A fitted model's guesses for possibly hypothetical materials (not calculations):

Q: What does ML-r2SCAN meta-GGA give for Na2PdPtN2 (space group Pmmm, #47)?
A: The A^U is 7.5.